ML-DFT-r2SCAN predicts that a-HfO$_2$ covered by crystalline Ti$_3$AlC$_4$ (remark: a learned potential made the glass; this method failed a lab check) has an effective work function (EWF) of 3.52 eV. ML-DFT-r2SCAN predicts that a-Al$_2$O$_3$ covered by Pt$_3$Tc, with 2 interfacial O atoms per nm² (remark: a learned potential made the glass; this method failed a lab check) has an effective work function (EWF) of 5.43 eV. ML-DFT-r2SCAN gives a-HfSiO$_4$ covered by crystalline Ti$_3$ZrN$_4$ (remark: a learned potential made the glass; this method failed a lab check) an effective work function (EWF) of 3.84 eV. ML-DFT-r2SCAN gives Ba3Ru on amorphous Al2O3 (remark: a learned potential made the glass; this method failed a lab check) an effective work function (EWF) of 3.23 eV.